Surrogate-model predictions

[surrogate DFT-HSE06] ferroelectric orthorhombic HfO₂, W-for-Hf substitution neighboring a Cr interstitial defect (remark: shallow levels aren't counted): transition level above valence band (-2/-3) = 5.08 eV
[surrogate DFT-HSE06] bixbyite In₂O₃ [Ia3̄], Cl-for-O substitution neighboring a Sn-for-In substitution: binding energy (positive if they attract) (Cl_O(+1) + Sn_In(+1) → Cl_O–Sn_In(+2)) = -0.67 eV
[ML-predicted DFT-r2SCAN] rhombohedral Al₂O₃ [R3̄c], Sᵢ migration, corundum, net charge 0: migration barrier = 1.37 eV
[ML-estimated DFT-HSE06] 4H-SiC [P63mc], O on C's site next to interstitial K: binding energy (positive if they attract) (O_C(+2) + K_i(+1) → O_C–K_i(+3)) = -0.85 eV
[estimated DFT-HSE06] rutile SnO₂ [P4₂/mnm], In-for-Sn substitution neighboring a Se-for-O substitution (remark: shallow levels aren't counted): transition level above valence band (+1/-1) = 1.55 eV
[ML-predicted DFT-HSE06] diamond cubic Si [Fd-3m], As on Si's site next to interstitial Co: binding energy (positive if they attract) (As_Si(+1) + Co_i(0) + e⁻ → As_Si–Co_i(0)) = 0.22 eV
[ML-DFT-HSE06] wurtzite AlN [P6₃mc], Ti-for-Al substitution neighboring a vanadium interstitial defect: binding energy (positive if they attract) (Ti_Al(-1) + vanadium_i(0) → Ti_Al–vanadium_i(-1)) = 1.3 eV
[ML-predicted DFT-HSE06] monoclinic ZrO₂ [P2₁/c], Ba-for-Zr substitution neighboring a Mn interstitial defect: binding energy (positive if they attract) (Ba_Zr(0) + Mn_i(+4) → Ba_Zr–Mn_i(+4)) = 0.22 eV
[ML-estimated DFT-HSE06] monoclinic Ga₂O₃, Fe-for-Ga substitution neighboring a Fe-for-Ga substitution: binding energy (positive if they attract) (between neutral defects) = 0.1 eV
[ML-predicted DFT-HSE06] zinc-blende GaAs, Cu-for-Ga substitution neighboring a Cl interstitial defect: binding energy (positive if they attract) (between neutral defects) = 1.42 eV
[ML-DFT-HSE06] ZrSiO4 [I41/amd], Li on Si's site next to Y on Zr's site: binding energy (positive if they attract) (Fermi level at mid-gap) = -0.98 eV
[ML-DFT-HSE06] α-Ge, substitutional P neighboring a Li interstitial defect: binding energy (positive if they attract) (Fermi level at the conduction band's bottom) = 0.02 eV
[surrogate DFT-HSE06] HfZrO4 [Pc], Na on Zr's site next to W on Hf's site, an ordered alloy (remark: shallow levels aren't counted): transition level above valence band (-1/-2) = 3.64 eV
[estimated DFT-HSE06] wurtzite GaN [P63mc], Mg on Ga's site next to interstitial Ni: binding energy (positive if they attract) (Mg_Ga(-1) + Ni_i(+2) → Mg_Ga–Ni_i(+1)) = 1.49 eV
[estimated DFT-HSE06] alpha-quartz SiO₂ [P3₂21], I-for-O substitution neighboring the O self-interstitial (remark: shallow levels aren't counted): transition level above valence band (+2/+1) = 0.46 eV
[ML-estimated DFT-r2SCAN] TiO2 [P42/mnm], Al migration by the interstitial mechanism, rutile, charge +1: migration barrier = 1.11 eV